Estimated by a model fitted to DFT

According to ML-predicted r²SCAN+rVV10, monoclinic Li3TaO4(001) on a hexagonal AlN(10-10) substrate has a work of separation of 1.85 J/m².

According to ML-predicted r²SCAN+rVV10, Fd-3m LaRh2(100) on P-3m1 Ta2C(0001) has a work of separation of 4.33 J/m².